Machine-learning estimates, not calculations

formula & space group & case & functional & remark & result \\
\hline
4H-SiC & - & Si_C substitutional defect adjacent to a single Ni interstitial & ML-predicted HSE06 & shallow levels aren't counted & 0/-1 ionization level above the VBM 3.09 eV \\
bixbyite Y2O3 & - & As on O moving with a neighbouring V_O carrying total charge +1 & ML-estimated r2SCAN & - & energy barrier for diffusion (excluding formation) 2.12 eV \\
wurtzite AlN & - & Ge occupying one Al site in the first coordination shell of W at a site normally held by Al & surrogate HSE06 & - & defect-pair binding energy for Ge_Al(+1) + W_Al(+3) → Ge_Al–W_Al(+4) -1.68 eV \\
θ-Al2O3 & - & single Li interstitial immediately neighbouring Ta substituting for Al & ML-predicted HSE06 & shallow levels aren't counted & transition level below conduction band (+1/0) 1 eV \\
tetragonal SrTiO3 & - & interstitial Ba atoms carrying total charge +2 & ML-estimated r2SCAN & - & activation energy for migration 1.55 eV \\
B4 ZnO & - & Be interstitial with the F_i defect as its nearest neighbour & ML-estimated HSE06 & - & pair binding energy for a Fermi level at the valence band's top 0.68 eV \\
monoclinic HfO2 & - & single Cu interstitial in the first coordination shell of interstitial O & ML-estimated HSE06 & - & binding energy of the complex formed via Cu_i(+1) + O_i(-2) → Cu_i–O_i(-1) 0.92 eV \\
quartz-type GeO2 & - & Hf_Ge-I_O complex & estimated HSE06 & - & energy released by the reaction Hf_Ge(0) + I_O(0) → Hf_Ge–I_O(0) 0.43 eV \\
h-BN & P63/mmc & first-neighbour pair formed by P on the N sublattice and the As_B substitutional defect & surrogate HSE06 & - & pair binding energy for a Fermi level at the conduction band's bottom 1.94 eV \\
α-CaF2 & - & Ca interstitial in the first coordination shell of Cl at an interstitial site & estimated HSE06 & - & energy released by the reaction Ca_i(+2) + Cl_i(-1) → Ca_i–Cl_i(+1) 1.43 eV \\
zinc-blende BAs & - & F on As's site next to Si on B's site & ML-HSE06 & - & pair binding energy for a Fermi level at the valence band's top -0.05 eV \\
zinc-blende GaSb & - & Ag on Ga's site next to Na on Ga's site & ML-estimated HSE06 & shallow levels aren't counted & ε(0/-1) above the valence band maximum 0.13 eV \\